Compound  Space group  System  Method  Remark  Transition level above valence band (0/-1) [eV]
orthorhombic CsSi$_{3}$As$_{3}$  Pbam  cesium vacancy defect  ML-r2SCAN with HSE06 band edges  further charges may be stable  0.14
tetragonal thorium tetrachloride  I4$_{1}$/amd  niobium substitutional on thorium  ML-r2SCAN+rVV10 with HSE06 band edges  further charges may be stable  3.03
monoclinic FeGaRb$_{2}$Si$_{2}$O$_{8}$  Cm  nitrogen substitutional on oxygen  ML-r2SCAN with HSE06 band edges  further charges may be stable  2.55
tetragonal In$_{3}$CuP$_{2}$Te$_{2}$  P$\bar{4}$m2  germanium substitutional on phosphorus  ML-r2SCAN+rVV10 with HSE06 band edges  further charges may be stable  0.04
monoclinic Al$_{3}$AgSb$_{2}$Se$_{2}$  C2/c  carbon substitutional on antimony  ML-DD-RSH-CAM  further charges may be stable  0.04
tetragonal Ta$_{9}$BrO$_{25}$  I$\bar{4}$  bromine on the tantalum site  ML-HSE06  further charges may be stable  1.72
orthorhombic iron disilicide  Cmce  aluminum substitutional on silicon  ML-r2SCAN with HSE06 band edges  further charges may be stable  0.13
GeS2  P42/nmc  Al on Ge's site  ML-DD-RSH-CAM  further charges may be stable  0.81
monoclinic Zn$_{2}$OSe  P2$_{1}$  nitrogen substitutional on selenium  ML-DD-RSH-CAM  further charges may be stable  0.74
monoclinic Sc$_{2}$YK$_{3}$S$_{6}$  C2/m  sulfur vacancy defect  ML-HSE06  further charges may be stable  3.13
cubic ordered CdSe$_{0.25}$S$_{0.75}$  P$\bar{4}$3m  sulfur vacancy defect  ML-HSE06  further charges may be stable  2.27
CdS  Pnma  S vacancy  ML-r2SCAN+rVV10 with HSE06 band edges  further charges may be stable  2.20
tetragonal magnesium tin nitride  I$\bar{4}$2d  zinc substitutional on tin  ML-HSE06  further charges may be stable  0.99
monoclinic zinc diphosphide  P2$_{1}$/c  carbon substitutional on phosphorus  ML-HSE06  further charges may be stable  0.41
trigonal Ag$_{4}$Ga$_{3}$Al$_{2}$ScLi$_{2}$S$_{12}$  P$\bar{3}$m1  silver on the gallium site  ML-HSE06  further charges may be stable  0.23
rhombohedral ScAl$_{3}$O$_{6}$  R$\bar{3}$  oxygen vacancy defect  ML-r2SCAN with HSE06 band edges  further charges may be stable  6.47